Crystal & Method & Remark & Result \\
\hline
amorphous Si60Ta28Sc12 oxide & ML-r2SCAN & a learned potential made the glass & estimated gap with tail states 4.00 eV \\
amorphous Ta40Ti37La17As6 oxide & ML-HSE06 & a learned potential made the glass & estimated gap with tail states 4.37 eV \\
amorphous As65Sc31Sr4 oxide & ML-HSE06 & a learned potential made the glass & estimated gap with tail states 4.78 eV \\
a-Si–Al–O–N (19.4 at.% Si, 17.9 at.% Al, 56.4 at.% O and 6.3 at.% N) & ML-r2SCAN & a learned potential made the glass & estimated gap with tail states 3.88 eV \\
amorphous Se47Ta38Ti15 oxynitride with 33% N & ML-HSE06 & a learned potential made the glass & estimated gap with tail states 2.96 eV \\
a-SbTe (atomic ratio Sb:Te = 9:91) & ML-HSE06 & a learned potential made the glass & estimated band gap (tail states excluded) 1.06 eV \\
a-SiAsTeSe (atomic ratio Si:As:Te:Se = 29:7:32:32) & ML-r2SCAN+D3 & a learned potential made the glass & estimated band gap (tail states excluded) 1.67 eV \\
a-AsSbSeS (atomic ratio As:Sb:Se:S = 31:23:31:15) & ML-r2SCAN+D3 & a learned potential made the glass & estimated band gap (tail states excluded) 1.53 eV \\
amorphous Ge27Ga18Sb4S51 & ML-r2SCAN+D3 & a learned potential made the glass & estimated band gap (tail states excluded) 1.76 eV \\
a-Si–Ta–O–N (28 at.% Si, 7 at.% Ta, 48.1 at.% O and 16.9 at.% N) & ML-r2SCAN & a learned potential made the glass & estimated gap with tail states 2.49 eV \\
a-Al–Si–Ta–Sc–O (24.6 at.% Al, 4.5 at.% Si, 4.5 at.% Ta, 3.7 at.% Sc and 62.7 at.% O) & ML-HSE06 & a learned potential made the glass & estimated gap with tail states 5.25 eV \\
amorphous Si49.5Al40.5Sr10 oxynitride with 29% N & ML-HSE06 & a learned potential made the glass & estimated gap with tail states 4.40 eV \\
a-GeSe (atomic ratio Ge:Se = 54:46) & ML-HSE06 & a learned potential made the glass & estimated band gap (tail states excluded) 1.71 eV \\
amorphous Ge30Te51S19 & ML-HSE06 & a learned potential made the glass & estimated band gap (tail states excluded) 1.48 eV \\
a-Si–Al–O–N (30 at.% Si, 6.6 at.% Al, 50.8 at.% O and 12.7 at.% N) & ML-HSE06 & a learned potential made the glass & estimated gap with tail states 5.04 eV \\
amorphous As84La16 oxynitride with 24% N & ML-r2SCAN & a learned potential made the glass & estimated gap with tail states 2.64 eV \\
a-GaTeSO (atomic ratio Ga:Te:S:O = 20:13:17:50) & ML-HSE06 & a learned potential made the glass & estimated band gap (tail states excluded) 2.93 eV \\
a-Ti–Sc–La–O (17.2 at.% Ti, 10.6 at.% Sc, 8.8 at.% La and 63.4 at.% O) & ML-r2SCAN & a learned potential made the glass & estimated gap with tail states 3.32 eV \\
a-GaAsSbSe (atomic ratio Ga:As:Sb:Se = 10:12:17:61) & ML-HSE06 & a learned potential made the glass & estimated band gap (tail states excluded) 1.99 eV \\
a-Si–Y–O–N (31.5 at.% Si, 3.5 at.% Y, 58.5 at.% O and 6.5 at.% N) & ML-HSE06 & a learned potential made the glass & estimated gap with tail states 5.09 eV \\
amorphous Sb85Ta9Al6 oxide & ML-r2SCAN & a learned potential made the glass & estimated gap with tail states 2.53 eV \\
amorphous Si66Mg18Sr16 oxide & ML-HSE06 & a learned potential made the glass & estimated gap with tail states 5.48 eV \\
amorphous Si43La32Mg25 oxide & ML-r2SCAN & a learned potential made the glass & estimated gap with tail states 4.44 eV \\
a-Sc–Al–O (20.4 at.% Sc, 19.6 at.% Al and 60 at.% O) & ML-r2SCAN & a learned potential made the glass & estimated gap with tail states 4.10 eV \\